Estimates, from a fitted model

In contrast, AmBr₃O₉ has an ML-estimated enthalpy of formation ΔH_f of -0.50 eV/atom.